Formula; Theory; Electron barrier [eV]
Co(0001) on top of Pb-terminated PbTiO3(100); ML-r²SCAN+rVV10 with HSE06 band edges; 1.08
TiAl(101) on top of Si-terminated La2SiO5(010); ML-r²SCAN+rVV10 with HSE06 band edges; 1.58
Co(0001) on top of KBr(110); ML-r²SCAN+rVV10 with HSE06 band edges; 2.09
Ir(111) on top of SrO-terminated SrTiO3(001); ML-r²SCAN+rVV10 with HSE06 band edges; 1.84
Na(110) on top of MgTiO3(10−14); ML-r²SCAN+rVV10 with HSE06 band edges; 0.51
Cd(0001) on La2SiO5(100) (X1 oxyorthosilicate structure); ML-r²SCAN+rVV10 with HSE06 band edges; 2.55
Bi(0001) on ZnTiO3(0001) (ilmenite structure); ML-r²SCAN+rVV10 with HSE06 band edges; 2.25
Al(001) on top of BaWO4(101); ML-r²SCAN+rVV10 with HSE06 band edges; 1.89
Pd(111) on top of CaTiO3(100); ML-r²SCAN+rVV10 with HSE06 band edges; 0.63
V(110) on top of BaO-terminated BaTiO3(001); ML-r²SCAN+rVV10 with HSE06 band edges; -0.06
Ta(110) on CdF2(110) (fluorite structure); ML-r²SCAN+rVV10 with HSE06 band edges; -0.02
Cu(001) on top of Ca-terminated CaSnO3(010); ML-r²SCAN+rVV10 with HSE06 band edges; 0.64
Pt3Sn(111) on top of SrO(110); ML-r²SCAN+rVV10 with HSE06 band edges; 2.08
Ir(111) on CaWO4(001) (scheelite structure); ML-r²SCAN+rVV10 with HSE06 band edges; 1.72
W(110) on top of zinc blende-type SiC(110); ML-r²SCAN+rVV10 with HSE06 band edges; 0.52
Os(0001) on top of quartz-type GeO2(0001); ML-r²SCAN+rVV10 with HSE06 band edges; 0.94